{"formula": "ThSi", "sg": "P2₁/c", "xc": "ML-DFT-r2SCAN", "DOS at the Fermi level [per eV per atom]": 0.568}
{"formula": "Ba2AgAu3As4", "sg": "P-4m2", "xc": "ML-DFT-r2SCAN", "DOS at the Fermi level [per eV per atom]": 0.397}